Estimated by a model fitted to DFT

| formula | symmetry | system | theory | remark | result |
|---|---|---|---|---|---|
| 4H-SiC | - | sulfur-hafnium pair (SC–HfSi) | ML-estimated HSE06 | - | binding energy (energy cost of separating the pair) for (Hf_Si-S_C)× from Hf_Si× + S_C× 0.53 eV |
| theta-Al₂O₃ | C2/m | nickel-tungsten pair (Niᵢ–W_Al) | ML-estimated HSE06 | shallow levels aren't counted | (2−/−) defect level above the top of the valence band 6.28 eV |
| baddeleyite (ZrO₂) | - | lithium-iodine pair (Liᵢ–I_O) | ML-predicted HSE06 | - | binding energy (energy cost of separating the pair) for neutral defects 0.96 eV |
| ordered Hf₀.₅Zr₀.₅O₂ | Pc | iron-silicon pair (Feᵢ–Si_Hf), long-range-ordered alloy | ML-predicted HSE06 | - | binding energy (energy cost of separating the pair) for (Si_Hf-Feᵢ)× from Si_Hf× + Feᵢ× 1 eV |
| rutile TiO₂ | - | potassium-cobalt pair (Kᵢ–Coᵢ) | ML-HSE06 | - | binding energy (energy cost of separating the pair) for (Coᵢ-Kᵢ)••• from Coᵢ•• + Kᵢ• -0.05 eV |
| monoclinic HfO₂ | P2₁/c | vacancy-aluminum pair (VHf–AlHf) | ML-estimated HSE06 | - | binding energy (energy cost of separating the pair) for neutral defects 1.17 eV |
| molybdenite (MoS₂) | P6₃/mmc | beryllium-titanium pair (Beᵢ–Ti_Mo) | ML-predicted HSE06 | - | binding energy (energy cost of separating the pair) for p-type limit, E_F = E_v 1.3 eV |
| wurtzite AlN | P63mc | Be on Al's site next to Si on N's site | estimated HSE06 | shallow levels aren't counted | (4+/6+) defect level above the top of the valence band 0.12 eV |